# Learned estimates of DFT results for known or invented materials

formula & theory & remark & electron barrier [eV] \\
\hline
Cr$_{3}$C$_{2}$(100) (Pnma)/Cu$_{2}$CdSnTe$_{4}$(001) (I$\bar{4}$2m) & ML-r²SCAN+rVV10 with HSE06 band edges & this method failed a lab check & 0.26 \\
C2/m Ta2Te3(20-1) on Fm-3m LiBr(100) & ML-r²SCAN+rVV10 with HSE06 band edges & this method failed a lab check & 3.88 \\
LaTe(100) (Fm$\bar{3}$m)/CdS(100) (F$\bar{4}$3m) & ML-r²SCAN+rVV10 with HSE06 band edges & this method failed a lab check & -0.19 \\
I4/mmm TiH2(101) on P42/nmc ZrO2(001) & ML-r²SCAN+rVV10 with HSE06 band edges & this method failed a lab check & 1.03 \\
Fm-3m YH2(111) on Pm-3m RbHgF3(100) & ML-r²SCAN+rVV10 with HSE06 band edges & this method failed a lab check & -0.23 \\
VH$_{2}$(110) (Fm$\bar{3}$m)/TiO$_{2}$(110) (P4$_{2}$/mnm) & ML-r²SCAN+rVV10 with HSE06 band edges & this method failed a lab check & 0.47 \\
Pt(111) (Fm$\bar{3}$m)/Pd$_{3}$P$_{2}$S$_{8}$(0001) (P$\bar{3}$m1) & ML-r²SCAN+rVV10 with HSE06 band edges & this method failed a lab check & 0.82 \\
P63/mmc Mg(0001) on Pmc21 AlGaN2(100) [wurtzite (11-20)], fit 4 & ML-r²SCAN+rVV10 with HSE06 band edges & this method failed a lab check & 1.93 \\
TaAs(001) (I4$_{1}$md)/ZnSiO$_{3}$(110) (C2/c), fit 2 & ML-r²SCAN+rVV10 with HSE06 band edges & this method failed a lab check & 1.66 \\
In(001) (I4/mmm)/AlWO$_{4}$(20$\bar{1}$) (C2/m) & ML-r²SCAN+rVV10 with HSE06 band edges & this method failed a lab check & 0.31 \\
LaB$_{6}$(111) (Pm$\bar{3}$m)/SnWO$_{4}$(010) (Pnna) & ML-r²SCAN+rVV10 with HSE06 band edges & this method failed a lab check & 0.07 \\
Fm-3m VN(100) on P21212 As2SO6(001) & ML-r²SCAN+rVV10 with HSE06 band edges & this method failed a lab check & 1.64 \\
CuAu$_{3}$(100) (Pm$\bar{3}$m)/SnF$_{3}$(100) (Fm$\bar{3}$m), fit 2 & ML-r²SCAN+rVV10 with HSE06 band edges & this method failed a lab check & 1.19 \\
YPt$_{3}$(111) (Pm$\bar{3}$m)/HfS$_{2}$(0001) (P$\bar{3}$m1) & ML-r²SCAN+rVV10 with HSE06 band edges & this method failed a lab check & 0.24 \\
FePt(001) (P4/mmm)/FeSe$_{2}$(010) (Pnnm), fit 3 & ML-r²SCAN+rVV10 with HSE06 band edges & this method failed a lab check & 1.28 \\
Cmcm Zr3AlN(001) on Fd-3m C(100), fit 2 & ML-r²SCAN+rVV10 with HSE06 band edges & this method failed a lab check & 4.14 \\
Ti$_{3}$Se$_{4}$(10$\bar{1}$0) (P6$_{3}$/m)/AlN(0001)B (P6$_{3}$mc), fit 2 & ML-r²SCAN+rVV10 with HSE06 band edges & this method failed a lab check & 2.29 \\
I4/mmm In(110) on P63/mmc BN(0001) & ML-r²SCAN+rVV10 with HSE06 band edges & this method failed a lab check & 2.53 \\
TaO$_{2}$(110) (P4$_{2}$/mnm)/MoO$_{3}$(100) (Pnma) & ML-r²SCAN+rVV10 with HSE06 band edges & this method failed a lab check & 0.30 \\
Ta$_{5}$Ge$_{3}$(110) (I4/mcm)/AlNbO$_{4}$(001) (C2/m), fit 2 & ML-r²SCAN+rVV10 with HSE06 band edges & this method failed a lab check & 0.53 \\
TaAs(001) (I4$_{1}$md)/Li$_{3}$Sb(110) (Fm$\bar{3}$m), fit 2 & ML-r²SCAN+rVV10 with HSE06 band edges & this method failed a lab check & 0.39 \\
R-3m LiPb(01-12) on P6222 CrSi2(10-10) & ML-r²SCAN+rVV10 with HSE06 band edges & this method failed a lab check & 1.14 \\
Ru(0001) (P6$_{3}$/mmc)/CaAl$_{4}$O$_{7}$(110) (C2/c), fit 2 & ML-r²SCAN+rVV10 with HSE06 band edges & this method failed a lab check & 2.38 \\
Ag$_{2}$F(10$\bar{1}$0) (P$\bar{3}$m1)/Rb$_{2}$O(110) (Fm$\bar{3}$m), fit 3 & ML-r²SCAN+rVV10 with HSE06 band edges & this method failed a lab check & 2.02 \\
Pt(100) (Fm$\bar{3}$m)/GaF$_{3}$(01$\bar{1}$2) (R$\bar{3}$c) & ML-r²SCAN+rVV10 with HSE06 band edges & this method failed a lab check & 1.01 \\
P21/m Nb2Se3(10-1) on Pm-3m KZnF3(100) & ML-r²SCAN+rVV10 with HSE06 band edges & this method failed a lab check & 3.05 \\
Nb$_{5}$Ge$_{3}$(110) (I4/mcm)/HfO$_{2}$(100) (P4$_{2}$/nmc), fit 3 & ML-r²SCAN+rVV10 with HSE06 band edges & this method failed a lab check & 1.95 \\
Pd(100) (Fm$\bar{3}$m)/KNbO$_{3}$(100) (Amm2), fit 2 & ML-r²SCAN+rVV10 with HSE06 band edges & this method failed a lab check & 0.36 \\
Ta(110) (Im$\bar{3}$m)/ZrMo$_{2}$O$_{8}$(20$\bar{1}$) (C2/c) & ML-r²SCAN+rVV10 with HSE06 band edges & this method failed a lab check & 0.39 \\
LaPt$_{2}$(110) (Fd$\bar{3}$m)/KAlF$_{4}$(001) (P4/mbm) & ML-r²SCAN+rVV10 with HSE06 band edges & this method failed a lab check & 1.92 \\
Fd-3m ZrMo2(100) on Fm-3m NaI(100), fit 2 & ML-r²SCAN+rVV10 with HSE06 band edges & this method failed a lab check & 0.97 \\
TaSi$_{2}$(10$\bar{1}$0) (P6$_{4}$22)/NaInS$_{2}$(10$\bar{1}$4) (R$\bar{3}$m), fit 2 & ML-r²SCAN+rVV10 with HSE06 band edges & this method failed a lab check & 0.39 \\